Q: What does ML-r2SCANh give for NdGaN2 in Pna21?
A: The total (electronic + ionic) dielectric constant is 17.0.